Surrogate-model predictions

Within ML-estimated r²SCAN+rVV10, a Pm-3m HoTl(100)/Fm-3m Rh(111) stack is found to have an interface separation energy of 4.52 J/m².
Fd-3m YRh2(111) on P-6m2 ZrTe(10-11) was studied in ML-estimated r²SCAN+rVV10, where its interface separation energy equals 2.81 J/m².
an Im-3m K(111)/Cmcm Fe3Al2Si4(010) stack was studied in ML-estimated r²SCAN+rVV10, where its interface separation energy equals 1.19 J/m².
Al3Sc(111)/rock salt-type LiCl(110) was studied in ML-estimated r²SCAN+rVV10 (remark: this method failed a lab check: a work of adhesion's change between two substrates), where its work of interfacial separation per unit area equals 0.53 J/m².
an I4/mmm NbGa3(001)/I4/mcm Ta2B(001) stack was studied in ML-estimated r²SCAN+rVV10, where its interface separation energy equals 4.41 J/m².
a P63/mmc Co(10-10)/I4/mmm Nd2O2Te(103) stack was studied in ML-estimated r²SCAN+rVV10 (remark: this method failed a lab check: work of separation), where its interface separation energy equals 1.63 J/m².
Within ML-estimated r²SCAN+rVV10, Fm-3m Pd(111) on Pmmn CuTe(001) is found to have an interface separation energy of 1.59 J/m².
Within ML-estimated r²SCAN+rVV10, a Fm-3m Cu(100)/P-6m2 MoP(0001) stack is found to have an interface separation energy of 3.97 J/m².
Within ML-estimated r²SCAN+rVV10, Cmcm YSi(010) on Pnma Sn2S3(001) (remark: this method failed a lab check: work of separation) is found to have an interface separation energy of 1.6 J/m².
Within ML-estimated r²SCAN+rVV10, a Cmcm ScSi(111)/P42/n Nb3Si(100) stack is found to have an interface separation energy of 2.96 J/m².
Within ML-estimated r²SCAN+rVV10, Pnma NiSi(111) on Pm-3m RuAl(100) is found to have an interface separation energy of 6.11 J/m².
a Pm-3n Nb3Ge(110)/Fm-3m Co2FeAl(111) stack was studied in ML-estimated r²SCAN+rVV10, where its interface separation energy equals 4.83 J/m².
a P41212 Ti5Si4(001)/R-3m PtCoO2(11-20) stack was studied in ML-estimated r²SCAN+rVV10, where its interface separation energy equals 4.1 J/m².
Within ML-estimated r²SCAN+rVV10, an I4/mcm Nb5Ge3(110)/Im-3m Li(100) stack is found to have an interface separation energy of 2.28 J/m².
Pm-3m YbIn(110) on P-62m Pd2Ge(10-10) was studied in ML-estimated r²SCAN+rVV10, where its interface separation energy equals 2.73 J/m².
Within ML-estimated r²SCAN+rVV10, a Fddd TiSi2(001)/Imm2 Cu2SnTe3(101) stack is found to have an interface separation energy of 1.62 J/m².